Compound & Method & Remark & Result \\
\hline
NaSbO3/YSc0.5Lu0.5O3 on Ba0.5Pb0.5TiO3(001) & an ML model of a dielectric-dependent hybrid with spin–orbit coupling & this method failed a lab check & CBO (YSc0.5Lu0.5O3 − NaSbO3) 3.95 eV \\
interface of LaLuO3 with BaxPb1−xSnO3 (x = 0.5), strained to NdScO3 (001) & an ML model of a dielectric-dependent hybrid with spin–orbit coupling & this method failed a lab check & CBO (Ba0.5Pb0.5SnO3 − LaLuO3) -3.86 eV \\
interface of β-(AlxGa1−x)2O3 (x = 0.125) with β-Al1.25In0.25Ga0.5O3, strained to β-Al0.5Ga1.5O3 (001) & an ML model of a dielectric-dependent hybrid with spin–orbit coupling & this method failed a lab check & CBO (β-Al1.25In0.25Ga0.5O3 − β-Al0.25Ga1.75O3) 0.45 eV \\
interface of β-(AlxIn1−x)2O3 (x = 0.75) with β-AlGaO3, strained to β-In0.25Ga1.75O3 (−201) & an ML model of a dielectric-dependent hybrid with spin–orbit coupling & this method failed a lab check & CBO (β-AlGaO3 − β-Al1.5In0.5O3) -0.25 eV \\
SrZrO3/SrZr0.25Sn0.75O3 on NaTaO3(001) & an ML model of a dielectric-dependent hybrid with spin–orbit coupling & this method failed a lab check & CBO (SrZr0.25Sn0.75O3 − SrZrO3) -0.33 eV \\
interface of β-(AlxGa1−x)2O3 (x = 0.75) with β-AlInxGa1−xO3 (x = 0.25), strained to β-AlIn0.25Ga0.75O3 (−201) & an ML model of a dielectric-dependent hybrid with spin–orbit coupling & this method failed a lab check & CBO (β-AlIn0.25Ga0.75O3 − β-Al1.5Ga0.5O3) -0.57 eV \\
interface of KNbO3 with LaxBi1−xLuO3 (x = 0.5), strained to BiGa0.75In0.25O3 (001) & an ML model of a dielectric-dependent hybrid with spin–orbit coupling & this method failed a lab check & CBO (La0.5Bi0.5LuO3 − KNbO3) 2.00 eV \\
interface of β-(AlxGa1−x)2O3 (x = 0.25) with β-(AlxIn1−x)2O3 (x = 0.75), strained to β-Al0.25Ga1.75O3 (010) & an ML model of a dielectric-dependent hybrid with spin–orbit coupling & this method failed a lab check & CBO (β-Al1.5In0.5O3 − β-Al0.5Ga1.5O3) 0.29 eV \\
interface of β-AlGaO3 with β-(AlxIn1−x)2O3 (x = 0.75), strained to β-Al0.75Ga1.25O3 (−201) & an ML model of a dielectric-dependent hybrid with spin–orbit coupling & this method failed a lab check & CBO (β-Al1.5In0.5O3 − β-AlGaO3) 0.06 eV \\
LaGa0.75Sc0.25O3/LaSc0.75Lu0.25O3 on SrHf0.5Ti0.5O3(001) & an ML model of a dielectric-dependent hybrid with spin–orbit coupling & this method failed a lab check & CBO (LaSc0.75Lu0.25O3 − LaGa0.75Sc0.25O3) -0.02 eV \\
interface of LaGaO3 with KxAg1−xSbO3 (x = 0.5), strained to La0.5Y0.5ScO3 (001) & an ML model of a dielectric-dependent hybrid with spin–orbit coupling & this method failed a lab check & CBO (K0.5Ag0.5SbO3 − LaGaO3) -3.71 eV \\
interface of BaHfxTi1−xO3 (x = 0.25) with LaAlxY1−xO3 (x = 0.5), strained to LaInO3 (001) & an ML model of a dielectric-dependent hybrid with spin–orbit coupling & this method failed a lab check & CBO (LaAl0.5Y0.5O3 − BaHf0.25Ti0.75O3) 3.11 eV \\
La0.5Bi0.5InO3/LaAl0.5Sc0.5O3 on Ba0.5Sr0.5ZrO3(001) & an ML model of a dielectric-dependent hybrid with spin–orbit coupling & this method failed a lab check & CBO (LaAl0.5Sc0.5O3 − La0.5Bi0.5InO3) 1.44 eV \\
β-In0.25Ga1.75O3/β-Al1.25Ga0.75O3 on β-Al0.75Ga1.25O3(001) & an ML model of a dielectric-dependent hybrid with spin–orbit coupling & this method failed a lab check & CBO (β-Al1.25Ga0.75O3 − β-In0.25Ga1.75O3) 1.38 eV \\
interface of SrTiO3 with BaZrO3, strained to PbZr0.5Ti0.5O3 (001) & an ML model of a dielectric-dependent hybrid with spin–orbit coupling & this method failed a lab check & CBO (BaZrO3 − SrTiO3) 1.28 eV \\
LaAl0.75Sc0.25O3/AgSbO3 on SrTiO3(001) & an ML model of a dielectric-dependent hybrid with spin–orbit coupling & this method failed a lab check & CBO (AgSbO3 − LaAl0.75Sc0.25O3) -4.04 eV \\
interface of SrTiO3 with La0.5Y0.5Al0.25Sc0.75O3, strained to GdScO3 (001) & an ML model of a dielectric-dependent hybrid with spin–orbit coupling & this method failed a lab check & CBO (La0.5Y0.5Al0.25Sc0.75O3 − SrTiO3) 2.70 eV \\
β-Al0.5In0.25Ga1.25O3/β-Al1.25Ga0.75O3 on β-Al0.25In0.5Ga1.25O3(010) & an ML model of a dielectric-dependent hybrid with spin–orbit coupling & this method failed a lab check & CBO (β-Al1.25Ga0.75O3 − β-Al0.5In0.25Ga1.25O3) 0.92 eV \\
interface of KxAg1−xNbO3 (x = 0.5) with CaSnO3, strained to SrTiO3 (001) & an ML model of a dielectric-dependent hybrid with spin–orbit coupling & this method failed a lab check & CBO (CaSnO3 − K0.5Ag0.5NbO3) 1.38 eV \\
interface of β-Al0.75In0.5Ga0.75O3 with β-AlInxGa1−xO3 (x = 0.5), strained to β-Al0.5In0.5GaO3 (−201) & an ML model of a dielectric-dependent hybrid with spin–orbit coupling & this method failed a lab check & CBO (β-AlIn0.5Ga0.5O3 − β-Al0.75In0.5Ga0.75O3) 0.08 eV \\
interface of β-In2O3 with β-AlGaO3, strained to β-Al1.5Ga0.5O3 (010) & an ML model of a dielectric-dependent hybrid with spin–orbit coupling & this method failed a lab check & CBO (β-AlGaO3 − β-In2O3) 2.72 eV \\
PbSnO3/KTaO3 on LaAl0.75Sc0.25O3(001) & an ML model of a dielectric-dependent hybrid with spin–orbit coupling & this method failed a lab check & CBO (KTaO3 − PbSnO3) -0.14 eV \\
interface of PbZrxTi1−xO3 (x = 0.5) with LaScO3, strained to KTaO3 (001) & an ML model of a dielectric-dependent hybrid with spin–orbit coupling & this method failed a lab check & CBO (LaScO3 − PbZr0.5Ti0.5O3) 2.13 eV \\
interface of SrZrO3 with KxNa1−xTaO3 (x = 0.5), strained to PbZrO3 (001) & an ML model of a dielectric-dependent hybrid with spin–orbit coupling & this method failed a lab check & CBO (K0.5Na0.5TaO3 − SrZrO3) -1.80 eV \\
interface of BaxPb1−xHfO3 (x = 0.5) with KNbO3, strained to PrScO3 (001) & an ML model of a dielectric-dependent hybrid with spin–orbit coupling & this method failed a lab check & CBO (KNbO3 − Ba0.5Pb0.5HfO3) -1.70 eV \\
interface of KTaxSb1−xO3 (x = 0.75) with PbSnO3, strained to PbHf0.25Sn0.75O3 (001) & an ML model of a dielectric-dependent hybrid with spin–orbit coupling & this method failed a lab check & CBO (PbSnO3 − KTa0.75Sb0.25O3) -0.18 eV \\
interface of LaxY1−xScO3 (x = 0.5) with Na0.5Ag0.5Nb0.25Sb0.75O3, strained to AgTaO3 (001) & an ML model of a dielectric-dependent hybrid with spin–orbit coupling & this method failed a lab check & CBO (Na0.5Ag0.5Nb0.25Sb0.75O3 − La0.5Y0.5ScO3) -3.29 eV \\
SrSnO3/LaScO3 on KNb0.5Sb0.5O3(001) & an ML model of a dielectric-dependent hybrid with spin–orbit coupling & this method failed a lab check & CBO (LaScO3 − SrSnO3) 2.39 eV \\
interface of BaxSr1−xTiO3 (x = 0.5) with SrZrxSn1−xO3 (x = 0.75), strained to KTaO3 (001) & an ML model of a dielectric-dependent hybrid with spin–orbit coupling & this method failed a lab check & CBO (SrZr0.75Sn0.25O3 − Ba0.5Sr0.5TiO3) 2.27 eV \\
interface of YGaxLu1−xO3 (x = 0.75) with PbSnO3, strained to PbHf0.25Ti0.75O3 (001) & an ML model of a dielectric-dependent hybrid with spin–orbit coupling & this method failed a lab check & CBO (PbSnO3 − YGa0.75Lu0.25O3) -2.34 eV \\
β-Al0.5In0.5GaO3/β-Al0.75Ga1.25O3 on β-Ga2O3(−201) & an ML model of a dielectric-dependent hybrid with spin–orbit coupling & this method failed a lab check & CBO (β-Al0.75Ga1.25O3 − β-Al0.5In0.5GaO3) 0.48 eV \\
interface of LaScxIn1−xO3 (x = 0.75) with PbHfxSn1−xO3 (x = 0.25), strained to SrHf0.25Ti0.75O3 (001) & an ML model of a dielectric-dependent hybrid with spin–orbit coupling & this method failed a lab check & CBO (PbHf0.25Sn0.75O3 − LaSc0.75In0.25O3) -2.52 eV \\